## tetragonal LaCuOS(001) deposited on orthorhombic LaYO$_3$(100)
ML-r2SCAN+rVV10 results
remark: this method failed a lab check
work of interfacial separation: 1.26 J m-2